Estimated by a model fitted to DFT

m-hafnium dioxide, defect pair of the oxygen vacancy and potassium replacing hafnium by ML-DFT-HSE06 (remark: shallow levels aren't counted) → (+/−) transition level below the conduction band 4.38 eV
wurtzite GaN (space group P63mc), Lu on Ga's site next to interstitial N by surrogate DFT-HSE06 (remark: shallow levels aren't counted) → (+/0) donor level below the conduction band 1.53 eV
4H-carborundum (space group #186), defect pair of a vanadium interstitial and antisite carbon on the silicon sublattice by ML-estimated DFT-HSE06 (remark: shallow levels aren't counted) → (+/0) donor level below the conduction band 0.86 eV